Task: estimate the ML-r²SCAN result for neutral V_Ga in intermetallic ZnGa₅Al [P4/mmm] (Ga-rich).
Answer: defect formation energy -0.08 eV

Task: estimate the ML-r2SCAN+rVV10 result for neutral V_Te in AuP₄Te₇ [P3̄m1] (Te-rich).
Answer: defect formation energy 0.32 eV

Task: estimate the ML-r²SCAN result for neutral v_Ge in V₂Ge₃ (vanadium germanide) [Pmn2₁] (Ge-rich).
Answer: defect formation energy 1.26 eV

Q: What does ML-r²SCAN give for neutral v_Pb in alpha-BiO₅PbV (Pb-rich)?
A: The defect formation energy is 5.32 eV.

Task: estimate the ML-r²SCAN result for neutral V_O in CaBeTi₂O₆ (calcium beryllium titanium oxide) [R3] (O-rich).
Answer: defect formation energy 6.06 eV

Q: What does ML-r²SCAN give for a neutral Mn vacancy in MnV2Co2GeO11 [Pmma] (Mn-rich)?
A: The defect formation energy is 4.75 eV.

Task: estimate the ML-r²SCAN result for neutral V_S in SrBe₄S₅ (strontium beryllium sulfide) [I4/mmm] (S-rich).
Answer: defect formation energy 3.85 eV

Task: estimate the ML-r2SCAN+U result for neutral v_O in VTaO₅ (vanadium tantalum oxide) [C2/c] (O-rich).
Answer: defect formation energy 4.09 eV

Q: What does ML-r²SCAN give for neutral V_U in intermetallic UFe₂Al₆ [Immm] (U-rich)?
A: The defect formation energy is 2.53 eV.

Q: What does ML-PBEsol give for neutral V_Mn in Ge₆Mn₉Si₁₀ [Imm2] (Mn-rich)?
A: The defect formation energy is 1.40 eV.

Q: What does ML-r²SCAN give for neutral V_Cu in RbCuZrSe₃ (rubidium copper zirconium selenide) [Cmcm] (Cu-rich)?
A: The defect formation energy is 0.58 eV.

Q: What does ML-r²SCAN give for neutral V_Ti in Sr₄TiN₄ (strontium titanium nitride) [P1̄] (Ti-rich)?
A: The defect formation energy is 8.40 eV.

Task: estimate the ML-r²SCAN result for neutral V_Ti in TiC (titanium carbide) [Fm3̄m] (Ti-rich).
Answer: defect formation energy 8.07 eV

Q: What does ML-r²SCAN give for neutral V_Cu in BaCu₂PbS₄ (barium copper lead sulfide) [R3m] (Cu-rich)?
A: The defect formation energy is 0.48 eV.

Q: What does ML-r²SCAN give for neutral V_Y in intermetallic YNiIn₄ [Cmcm] (Y-rich)?
A: The defect formation energy is 2.11 eV.

Task: estimate the ML-r²SCAN result for neutral V_Ga in intermetallic LaPd₃Ga₂ [P6/mmm] (Ga-rich).
Answer: defect formation energy 1.49 eV